Properties predicted by machine learning for real and hypothetical materials

| Compound | Space group | Case | Functional | Result |
|---|---|---|---|---|
| N$_{2}$PtTe$_{5}$ | No. 71 | - | ML-r2SCAN | absorption of a small sphere in water (400 to 700 nm) 18.3 μm²/μm³ |
| CuGdPb | No. 194 | - | ML-r2SCAN | permittivity at 633 nm (ε2) 18.4 |
| F$\bar{4}$3m BP(111)B on a Pmc2$_{1}$ ScAlN$_{2}$(100) [wurtzite (11-20)] substrate | - | - | ML-r2SCAN+rVV10 with HSE06 band edges | conduction offset (film less substrate) -0.21 eV |
| Ge$_{15}$La$_{6}$Si$_{5}$Tb$_{4}$ | No. 2 | - | ML-r2SCAN | hydrostatic bulk modulus 75 GPa |
| SbZn$_{8}$ | No. 139 | - | ML-r2SCAN | elastic constant (C13) 64 GPa |
| AgAsO$_{4}$Zn | No. 82 | - | ML-r2SCAN | zero point energy 63.2 meV/atom |
| AlHf$_{4}$In | No. 12 | - | ML-r2SCAN | resistivity times mean free path along best axis 13.1 ×10⁻¹⁶ Ω m² |
| SnSi2O6 | C2/c | - | ML-HSE06 | birefringence 0.029 |
| KRb3V4S16 | C2/c | - | ML-r2SCAN+rVV10 shifted to the HSE06 gap | birefringence at 589 nm 0.46 |
| CuGaRh$_{2}$Sc$_{4}$ | No. 166 | - | ML-r2SCAN | bulk over shear modulus 2.82 |
| Ag$_{8}$O$_{12}$OsTc$_{3}$ | No. 9 | absolute temperature 300 K | ML-r2SCAN+U | four phonon percent of heat carrying phonons scattering 20.7 |
| KMg3TiPAu6O17 | Pna21 | - | ML-r2SCAN | distance to the next conduction band 0.03 eV |
| Al$_{3}$CuY$_{10}$ | No. 194 | - | ML-r2SCAN | states at Fermi level 0.85 per eV per atom |
| RuSTe | No. 198 | - | ML-r2SCAN+rVV10 | Poisson ratio 0.218 |
| B$_{3}$C$_{4}$Pd$_{4}$SeY$_{4}$ | No. 10 | - | ML-r2SCAN | permittivity at 633 nm (ε2) 10.8 |
| C$_{15}$H$_{14}$BrVO$_{3}$ | No. 2 | - | ML-r2SCAN with spin–orbit coupling | valence spin splitting 0.00 meV |